Estimates for ideal, clean interfaces

Compound  Method  Interfacial work of separation [J/m^2]
Pm-3m YAg(100) on Fm-3m DyH2(110)  estimated r2SCAN+rVV10  1.7